At the ML-r2SCAN and HSE06 level, CuAlMo4S8 (F-43m, cubic) shows a strongest infrared line of 380 cm-1.
At the ML-r2SCAN+rVV10 and r2SCAN level, W2MoTe2S4 (P-6m2, hexagonal) shows a strongest infrared line of 296 cm-1.
According to ML-r2SCAN+rVV10 and r2SCAN, C6H3Br3N2 (Pca21, orthorhombic) has a strongest infrared line of 1676 cm-1.
At the ML-r2SCAN+U and HSE06 level, Mn3HfO8 (P63mc, hexagonal) shows a strongest infrared line of 470 cm-1.
According to ML-r²SCAN, AgP3O8 (C2/m, monoclinic) has a strongest infrared line of 992 cm-1.
According to ML-r2SCAN+U and HSE06, Rb3Ga3Fe2Ir3W3O21 (R3) has a strongest infrared line of 582 cm-1.
According to ML-r2SCAN and HSE06, NaCeP2S6 (P-1, triclinic) has a strongest infrared line of 586 cm-1.
At the ML-r2SCAN+rVV10 and r2SCAN level, Hg2CdZn2Te5 (P-43m, cubic) shows a strongest infrared line of 151 cm-1.
At the ML-r2SCAN+rVV10 and r2SCAN level, Cs3La2YSe6 (C2/m) shows a strongest infrared line of 131 cm-1.
At the ML-r²SCAN level, SrY3MgFeO8 (Cc, monoclinic) shows a strongest infrared line of 298 cm-1.
According to ML-r2SCAN+rVV10 and r2SCAN, Rb3FePb3S7 (C2/m, monoclinic) has a strongest infrared line of 185 cm-1.
At the ML-r2SCAN+rVV10 and r2SCAN level, CdSrCa2Sb2O (I4mm, tetragonal) shows a strongest infrared line of 287 cm-1.
At the ML-r²SCAN level, CdSr3O4 (P3m1) shows a strongest infrared line of 232 cm-1.
At the ML-r2SCAN+rVV10 and PBEsol level, GdTlIn10As6S8 (P4mm, tetragonal) shows a strongest infrared line of 244 cm-1.
At the ML-r²SCAN level, In2CTe (C2/c, monoclinic) shows a strongest infrared line of 722 cm-1.
According to ML-r²SCAN, Rb3AuTe2 (Ibam, orthorhombic) has a strongest infrared line of 112 cm-1.
According to ML-r²SCAN, Na4Mg9Zr4O19 (P-1, triclinic) has a strongest infrared line of 365 cm-1.
According to ML-r²SCAN, CaBi2Te4 (Cm, monoclinic) has a strongest infrared line of 94 cm-1.
According to ML-r²SCAN, Sr5CaRu3H18 (P3m1, trigonal) has a strongest infrared line of 1527 cm-1.
According to ML-r2SCAN+rVV10 and r2SCAN, orthorhombic perovskite NaMgH3 has a strongest infrared line of 699 cm-1.
At the ML-r²SCAN level, RbNa2BO3 (Pmmn, orthorhombic) shows a strongest infrared line of 1209 cm-1.
At the ML-r²SCAN level, Cu2Ga2O5 (Cmc21, orthorhombic) shows a strongest infrared line of 511 cm-1.
According to ML-r²SCAN, Sr5Mo2N7 (P-1) has a strongest infrared line of 774 cm-1.
According to ML-r2SCAN+U and HSE06, Mg2Mo3O8 (P-1) has a strongest infrared line of 474 cm-1.
At the ML-r²SCAN level, Au2GaBS4 (P-1, triclinic) shows a strongest infrared line of 593 cm-1.
At the ML-r²SCAN level, Y5O6(BO3) (P-42m, tetragonal) shows a strongest infrared line of 986 cm-1.
According to ML-r²SCAN, Cs3AlS3 (P21/m, monoclinic) has a strongest infrared line of 443 cm-1.
At the ML-r2SCAN+rVV10 and r2SCAN level, K3AcCe2Sc2S9 (C2/m) shows a strongest infrared line of 187 cm-1.
According to ML-r2SCAN+U and HSE06, InGaCo2B4S12 (R3, rhombohedral) has a strongest infrared line of 787 cm-1.
According to ML-r²SCAN, Sr3ZrO5 (P-4n2, tetragonal) has a strongest infrared line of 307 cm-1.
According to ML-r²SCAN, Sc3CrO7 (Cmcm, orthorhombic) has a strongest infrared line of 273 cm-1.
According to ML-r2SCAN+rVV10 and r2SCAN, ordered Hg0.5Zn0.5Se (R3m, rhombohedral) has a strongest infrared line of 168 cm-1.